Estimates from a network trained on simulations for possibly hypothetical materials

ML-r2SCAN with HSE06 band edges gives a native Se interstitial (Seᵢ) in In1 S2 Sb1 Se1 [Pnma] (remark: further charges may be stable) a trap level E_t − E_v (+1/0) of 0.8 eV.
ML-r2SCAN with HSE06 band edges gives Ni on Bi's site in BiTa7O19 [P6322] (remark: further charges may be stable) a trap level E_t − E_v (+1/0) of 1.0 eV.
ML-r2SCAN+rVV10 with HSE06 band edges predicts that Cr on As's site in CdIn2GeAs4 [I-42m] (remark: further charges may be stable) has a trap level E_t − E_v (+1/0) of 0.2 eV.
ML-DD-RSH-CAM gives Mg incorporated on the O sublattice (MgO) in OsO₂ (osmium dioxide) [Cmcm] (remark: further charges may be stable) a trap level E_t − E_v (+1/0) of 1.3 eV.
ML-HSE06 hybrid DFT predicts that vanadium incorporated on the Mg sublattice in ordered Mg₀.₅Cd₀.₅SiP₂ [I4̄] (remark: further charges may be stable) has a trap level E_t − E_v (+1/0) of 0.9 eV.
ML-HSE06 hybrid DFT predicts that the Cu interstitial (Cuᵢ) in O8 P2 W1 [C2/m] (remark: further charges may be stable) has a trap level E_t − E_v (+1/0) of 2.9 eV.
ML-DD-RSH-CAM predicts that N incorporated on the O sublattice (NO) in zinc-blende ZnO (remark: further charges may be stable) has a trap level E_t − E_v (+1/0) of 1.3 eV.
ML-HSE06 hybrid DFT gives Cl incorporated on the O sublattice (ClO) in Ca1 Na1 O9 P3 [P1̄] (remark: further charges may be stable) a trap level E_t − E_v (+1/0) of 4.6 eV.
ML-r2SCAN with HSE06 band edges gives a Ti monovacancy (VTi) in Be1 O5 Ti2 [Cmcm] (remark: further charges may be stable) a trap level E_t − E_v (+1/0) of 1.2 eV.
ML-DD-RSH-CAM gives the H interstitial (Hᵢ) in BiVO₄ (BVO) [I4₁/amd] (remark: further charges may be stable) a trap level E_t − E_v (+1/0) of 2.5 eV.
ML-DD-RSH-CAM gives interstitial Na in NaLaS2 [R-3m] (remark: further charges may be stable) a trap level E_t − E_v (+1/0) of 3.9 eV.
ML-r2SCAN+rVV10 with HSE06 band edges gives vanadium incorporated on the Cd sublattice in Cd3 O1 Se2 [Cc] (remark: further charges may be stable) a trap level E_t − E_v (+1/0) of 1.2 eV.
ML-HSE06 hybrid DFT predicts that C incorporated on the N sublattice (CN) in Al1 Ga2 N3 [Imm2] (remark: further charges may be stable) has a trap level E_t − E_v (+1/0) of 0.4 eV.
ML-r2SCAN+rVV10 with HSE06 band edges predicts that interstitial Zn in Ra3ZnTe4 [Pnma] (remark: further charges may be stable) has a trap level E_t − E_v (+1/0) of 1.3 eV.
ML-r2SCAN with HSE06 band edges predicts that F incorporated on the O sublattice (FO) in H4 O4 Si3 [I4̄2d] (remark: further charges may be stable) has a trap level E_t − E_v (+1/0) of 4.4 eV.
ML-HSE06 hybrid DFT predicts that Zr incorporated on the H sublattice (ZrH) in H2 Mg1 O7 P2 [C2/c] (remark: further charges may be stable) has a trap level E_t − E_v (+1/0) of 5.6 eV.
ML-r2SCAN with HSE06 band edges predicts that N on O's site in TbTiO3F [C2/m] (remark: further charges may be stable; 4f levels left out) has a trap level E_t − E_v (+1/0) of 1.7 eV.
ML-HSE06 hybrid DFT gives Nb incorporated on the Hf sublattice (NbHf) in Dy2 Hf2 O7 [Fd3̄m] (remark: further charges may be stable; 4f levels left out) a trap level E_t − E_v (+1/0) of 3.7 eV.
ML-r2SCAN with HSE06 band edges predicts that a native Ge interstitial (Geᵢ) in MgGeN₂ (magnesium germanium nitride) [I4̄2d] (remark: further charges may be stable) has a trap level E_t − E_v (+1/0) of 3.2 eV.
ML-r2SCAN with HSE06 band edges gives a P-on-K antisite (PK) in K2 Na1 P1 [R3m] (remark: further charges may be stable) a trap level E_t − E_v (+1/0) of 0.6 eV.
ML-r2SCAN+rVV10 with HSE06 band edges gives F incorporated on the Se sublattice (FSe) in ordered MgTe₀.₅Se₀.₅ [I4̄2d] (remark: further charges may be stable) a trap level E_t − E_v (+1/0) of 2.4 eV.
ML-HSE06 hybrid DFT predicts that Si incorporated on the B sublattice (SiB) in B1 Na3 P2 [P2₁/c] (remark: further charges may be stable) has a trap level E_t − E_v (+1/0) of 0.9 eV.
ML-r2SCAN with HSE06 band edges gives O incorporated on the P sublattice (OP) in Mg1 P2 Sn1 [I4̄2d] (remark: further charges may be stable) a trap level E_t − E_v (+1/0) of 0.7 eV.
ML-HSE06 hybrid DFT gives Ti incorporated on the Sn sublattice (TiSn) in ordered MgSnAs₁.₅P₀.₅ [C2] (remark: further charges may be stable) a trap level E_t − E_v (+1/0) of 0.0 eV.